Learned estimates of DFT results for known or invented materials

According to ML-r2SCAN+rVV10, SbTe₃Ti [Pnma] has an estimated band gap in the presence of spin-orbit coupling of 0.09 eV.